crystal, functional, remark, work of separation [J/m²]
tetragonal BaCu₂O₂ (001) covered by rhombohedral Ti₂O₃ (011̄2), ML-r²SCAN+rVV10, this method failed a lab check, 2.0
cubic Bi₄Si₃O₁₂ (110) covered by cubic ScS (100), ML-r²SCAN+rVV10, this method failed a lab check, 1.5
I41/a SrMoO4(001) on P-3m1 CaCd2As2(0001), ML-r²SCAN+rVV10, this method failed a lab check, 0.5
β-In₂S₃ (001) covered by cubic Ir (110), ML-r²SCAN+rVV10, this method failed a lab check, 2.3
fluorite-type PtIn₂ (111) covered by cubic PbTiO₃ (100), ML-r²SCAN+rVV10, this method failed a lab check, 1.0
cubic RuS₂ (100) covered by rhombohedral GaF₃ (011̄2), ML-r²SCAN+rVV10, this method failed a lab check, 1.0
rhombohedral NiTiO₃ (0001) covered by cubic NaCl (100), ML-r²SCAN+rVV10, this method failed a lab check, 0.7
P63/m Nb3S4(10-10) on C2/c ZnSiO3(110), ML-r²SCAN+rVV10, this method failed a lab check, 1.2
tetragonal Cu₂HgSiTe₄ (110) covered by cubic TiN (100), ML-r²SCAN+rVV10, this method failed a lab check, 0.8
"monoclinic Pt₆Si₅ (001) covered by hexagonal YCu₅ (0001), coincidence cell 2", ML-r²SCAN+rVV10, this method failed a lab check, 3.5
orthorhombic AlInN₂ (010) [wurtzite (10-10)] covered by hexagonal CrSb (101̄0), ML-r²SCAN+rVV10, this method failed a lab check, 1.7
chalcopyrite CuBS₂ (110) covered by monoclinic Ba₂Bi₂O₅ (101̄), ML-r²SCAN+rVV10, this method failed a lab check, 0.5
Li₂F (011̄1) (P3̄m1) covered by tetragonal NbAs (001), ML-r²SCAN+rVV10, this method failed a lab check, 1.7
"Pm-3m NiAl(110) on Fm-3m Cu(111), fit 2", ML-r²SCAN+rVV10, this method failed a lab check, 3.3
cubic BN (110) covered by palmierite-type Ba₃P₂O₈ (0001), ML-r²SCAN+rVV10, this method failed a lab check, 0.3
"Pm-3m PbTiO3(100) on P43212 ZnP2(001), fit 2", ML-r²SCAN+rVV10, this method failed a lab check, 1.0